Values estimated by a neural network for known or invented materials (not calculations):

Crystal  Symmetry  System  Theory  Result
SnIn2ZnP4  No. 82  temperature: 300  ML-r²SCAN  Tr(κL)/3 of the isotopically pure material at 300 K (BTE, r2SCAN functional) 41 W/(m·K)
Nd2SeS2  P-3m1  -  ML-r²SCAN  Tr(κL)/3 of the isotopically pure material at 300 K (BTE, r2SCAN functional) 3.5 W/(m·K)
Ir2(SO4)3  R-3  at 300 K  ML-r²SCAN+U  lattice thermal conductivity without isotope scattering 1.63 W/(m·K)
ZnMgSrF6  No. 163  at a temperature of 300 K  ML-r²SCAN  lattice thermal conductivity without isotope scattering 3.5 W/(m·K)
Y4Zn2In6Hg3F40  P21/c  at 300 K  ML-r²SCAN  lattice thermal conductivity without isotope scattering 1.24 W/(m·K)
Ca5Ga4Sn3Te3O26  P21/c  temperature: 300  ML-r²SCAN  Tr(κL)/3 of the isotopically pure material at 300 K (BTE, r2SCAN functional) 3.9 W/(m·K)
Sr3In2Fe4Te12  P-1  -  ML-r²SCAN  Tr(κL)/3 of the isotopically pure material at 300 K (BTE, r2SCAN functional) 0.44 W/(m·K)
CdTe  No. 62  -  ML-r²SCAN+rVV10  Tr(κL)/3 of the isotopically pure material at 300 K (BTE, r2SCAN functional) 0.78 W/(m·K)
VTi3O8  No. 21  at a temperature of 300 K  ML-r²SCAN+U  lattice thermal conductivity without isotope scattering 8.1 W/(m·K)
Ti3Ga3Na4O12I  No. 218  at a temperature of 300 K  ML-r²SCAN  lattice thermal conductivity without isotope scattering 2.18 W/(m·K)
MgSe  F-43m  -  ML-r²SCAN  Tr(κL)/3 of the isotopically pure material at 300 K (BTE, r2SCAN functional) 30.0 W/(m·K)
Ga2BiSe4  No. 126  -  ML-r²SCAN+rVV10  Tr(κL)/3 of the isotopically pure material at 300 K (BTE, r2SCAN functional) 3.09 W/(m·K)
Al4Mg2NaTe4P3  No. 6  at a temperature of 300 K  ML-r²SCAN  lattice thermal conductivity without isotope scattering 4.5 W/(m·K)
Ni3CaK4F12  No. 166  at a temperature of 300 K  ML-r²SCAN+U  lattice thermal conductivity without isotope scattering 1.65 W/(m·K)
BaBe3O4  Cmmm  at 300 K  ML-r²SCAN  lattice thermal conductivity without isotope scattering 8.6 W/(m·K)
TlYBa2Te5  No. 36  -  ML-r²SCAN  Tr(κL)/3 of the isotopically pure material at 300 K (BTE, r2SCAN functional) 0.76 W/(m·K)